Al0.0625Ga0.9375Sb/GaSb on AlSb(001); ML-HSE06+SOC (remark: this method failed a lab check); VBM of the first layer relative to the second layer -0.03 eV
InAs0.5P0.5/In0.9375Ga0.0625P heterostructure (substrate: InAs(001)); ML-HSE06+SOC (remark: this method failed a lab check); VBM of the first layer relative to the second layer 0.09 eV
In0.25Al0.1875Ga0.5625As/In0.5625Al0.4375As heterostructure (substrate: GaSb(001)); ML-HSE06+SOC (remark: this method failed a lab check); VBM of the first layer relative to the second layer 0.26 eV
In0.5625Al0.4375P/GaAs heterostructure (substrate: InAs(001)); ML-HSE06+SOC (remark: this method failed a lab check); VBM of the first layer relative to the second layer -0.64 eV
InAs0.6875P0.3125/In0.75Al0.25As0.1875P0.8125 heterostructure (substrate: InP(110)); ML-HSE06+SOC (remark: this method failed a lab check); VBM of the first layer relative to the second layer 0.46 eV
In0.75Ga0.25As0.4375P0.5625/In0.1875Al0.8125As heterostructure (substrate: InP(001)); ML-HSE06+SOC (remark: this method failed a lab check); VBM of the first layer relative to the second layer 0.12 eV
In0.1875Al0.8125Sb/In0.625Ga0.375As0.625Sb0.375 on GaSb(001); ML-HSE06+SOC (remark: this method failed a lab check); VBM of the first layer relative to the second layer 0.02 eV
Zn0.0625Cd0.9375Te/Hg0.5Mg0.5S0.125Se0.125Te0.75 heterostructure (substrate: CdTe(001)); ML-HSE06+SOC (remark: this method failed a lab check); VBM of the first layer relative to the second layer 0.10 eV
InP0.5625Sb0.4375/In0.125Al0.875Sb heterostructure (substrate: InAs(001)); ML-HSE06+SOC (remark: this method failed a lab check); VBM of the first layer relative to the second layer -0.08 eV
In0.5Ga0.5As0.5Sb0.5/In0.75Ga0.25As heterostructure (substrate: InP(001)); ML-HSE06+SOC (remark: this method failed a lab check); VBM of the first layer relative to the second layer 0.48 eV
Si0.875Sn0.125/Si0.53125Ge0.40625Sn0.0625 heterostructure (substrate: Si0.25Ge0.75(001)); ML-HSE06+SOC (remark: this method failed a lab check); VBM of the first layer relative to the second layer -0.12 eV
AlAs/In0.25Ga0.75As heterostructure (substrate: AlP0.8125Sb0.1875(001)); ML-HSE06+SOC (remark: this method failed a lab check); VBM of the first layer relative to the second layer -0.70 eV
InAs0.0625P0.9375/In0.1875Al0.8125As on GaAs(110); ML-HSE06+SOC (remark: this method failed a lab check); VBM of the first layer relative to the second layer 0.15 eV
Al0.125Ga0.875As/In0.125Al0.875P0.6875Sb0.3125 heterostructure (substrate: GaAs(001)); ML-HSE06+SOC (remark: this method failed a lab check); VBM of the first layer relative to the second layer 0.01 eV
GaAs0.5625Sb0.4375/Al0.3125Ga0.6875As heterostructure (substrate: GaAs(001)); ML-HSE06+SOC (remark: this method failed a lab check); VBM of the first layer relative to the second layer 0.79 eV
MgSe/ZnS0.4375Te0.5625 heterostructure (substrate: InP(001)); ML-HSE06+SOC (remark: this method failed a lab check); VBM of the first layer relative to the second layer -1.48 eV
In0.3125Ga0.6875As0.0625Sb0.9375/GaSb on InAs(001); ML-HSE06+SOC (remark: this method failed a lab check); VBM of the first layer relative to the second layer 0.08 eV
Al0.1875Ga0.8125As0.1875P0.8125/GaAs0.0625P0.875Sb0.0625 heterostructure (substrate: GaP(001)); ML-HSE06+SOC (remark: this method failed a lab check); VBM of the first layer relative to the second layer -0.28 eV
CdS0.625Se0.375/Al0.3125Ga0.6875As0.25Sb0.75 heterostructure (substrate: GaSb(001)); ML-HSE06+SOC (remark: this method failed a lab check); VBM of the first layer relative to the second layer -1.47 eV
In0.375Ga0.625As/In0.625Ga0.375As0.4375P0.5625 on InP(001); ML-HSE06+SOC (remark: this method failed a lab check); VBM of the first layer relative to the second layer 0.22 eV
Si0.09375Ge0.90625/GaAs heterostructure (substrate: Si0.75Ge0.25(001)); ML-HSE06+SOC (remark: this method failed a lab check); VBM of the first layer relative to the second layer 0.49 eV
Si0.8125Ge0.1875/Cr heterostructure (substrate: GaAs(001)); ML-HSE06+SOC (remark: this method failed a lab check); VBM of the first layer relative to the second layer 0.53 eV
GaAs0.5P0.5/Fe heterostructure (substrate: GaP(001)); ML-HSE06+SOC (remark: this method failed a lab check); VBM of the first layer relative to the second layer 0.25 eV
Al0.9375Ga0.0625As0.125Sb0.875/GaSb heterostructure (substrate: InAs(001)); ML-HSE06+SOC (remark: this method failed a lab check); VBM of the first layer relative to the second layer -0.50 eV
In0.75Ga0.25As0.4375P0.5625/GaAs0.5Sb0.5 heterostructure (substrate: In0.375Ga0.625As(001)); ML-HSE06+SOC (remark: this method failed a lab check); VBM of the first layer relative to the second layer -0.62 eV
In0.75Ga0.25As/AlP0.5625Sb0.4375 heterostructure (substrate: Zn0.125Cd0.875Se(001)); ML-HSE06+SOC (remark: this method failed a lab check); VBM of the first layer relative to the second layer 0.06 eV
In0.9375Ga0.0625As/Cd0.5625Mg0.4375S0.6875Te0.3125 heterostructure (substrate: GaAs0.125Sb0.875(001)); ML-HSE06+SOC (remark: this method failed a lab check); VBM of the first layer relative to the second layer 0.74 eV
Cd0.1875Mg0.8125S0.3125Se0.6875/In0.25Al0.75P heterostructure (substrate: Ge(110)); ML-HSE06+SOC (remark: this method failed a lab check); VBM of the first layer relative to the second layer -0.96 eV
GaAs0.6875Sb0.3125/In0.1875Al0.75Ga0.0625As0.6875Sb0.3125 heterostructure (substrate: InP(001)); ML-HSE06+SOC (remark: this method failed a lab check); VBM of the first layer relative to the second layer 0.39 eV
Hg0.3125Zn0.6875S0.1875Se0.8125/In0.8125Al0.1875P heterostructure (substrate: In0.3125Ga0.6875Sb(001)); ML-HSE06+SOC (remark: this method failed a lab check); VBM of the first layer relative to the second layer -0.07 eV
In0.5625Al0.4375As/Al0.75Ga0.25As0.625P0.375 heterostructure (substrate: InAs0.3125P0.6875(001)); ML-HSE06+SOC (remark: this method failed a lab check); VBM of the first layer relative to the second layer 0.02 eV
Zn0.4375Mg0.5625Se0.4375Te0.5625/CdS on GaSb(110); ML-HSE06+SOC (remark: this method failed a lab check); VBM of the first layer relative to the second layer 0.62 eV